Formula, Symmetry, Case, Functional, Ionization potential [eV]
Gd4Zr3O12(01-2), P-1, from the bulk band edges, ML-r2SCAN, 6.39
LuAl4Ga3O12(210), Pbam, from the bulk band edges, ML-r2SCAN, 7.48
BeSnAs2(001), I-42d, from the bulk band edges, ML-r2SCAN+rVV10, 5.15
BaCuTeF(103), P4/nmm, from the bulk band edges, ML-r2SCAN, 3.51
Si2Ge3Pt5Se5S10(001), P212121, from the bulk band edges, ML-HSE06, 6.46
BeZn2P2, I41/amd, "(211) surface, from the bulk band edges", ML-HSE06, 5.11
LaGaSSe2(110), Pca21, from the bulk band edges, ML-r2SCAN, 5.87
MgBeS2(110), I-42d, from the bulk band edges, ML-r2SCAN, 6.54
PbAu7TcSb7F48(112), P1, from the bulk band edges, ML-r2SCAN, 7.92
AgCo(CO3)2, P-1, "(2-30) surface, from the bulk band edges", ML-r2SCAN+U, 6.53
LiAl2NbO6, R3, "(01-12) surface, from the bulk band edges", ML-r2SCAN, 7.09
YAgThTe4(10-10), P31m, from the bulk band edges, ML-r2SCAN+rVV10, 5.40
Ni4SnP8O25(01-1), P-1, from the bulk band edges, ML-HSE06, 8.24
Mn3Ga6Sn3Te7(102), I-42d, from the bulk band edges, ML-HSE06, 4.98
AgNaZnSiTe4(110), Cmc21, from the bulk band edges, ML-HSE06, 5.18
Mg2AuAlS4(101), I-42m, from the bulk band edges, ML-r2SCAN+rVV10, 6.05
CoNbO4(010), C2/m, from the bulk band edges, ML-HSE06, 7.77
NaMgPaO4, Cmcm, "(010) surface, from the bulk band edges", ML-r2SCAN, 5.52
P5S8(131), C2/m, from the bulk band edges, ML-HSE06, 6.10
La2N3H3(1-10), P-1, from the bulk band edges, ML-HSE06, 4.07
CdBeSe2, I-42d, "(102) surface, from the bulk band edges", ML-r2SCAN, 6.06
K2CaMgSb2, P-4m2, "(112) surface, from the bulk band edges", ML-HSE06, 3.83
LiV2Si2AgO10(100), P4/mnc, from the bulk band edges, ML-HSE06, 8.05
SrEu(CN2)Cl2(201), Cm, from the bulk band edges, ML-HSE06, 4.29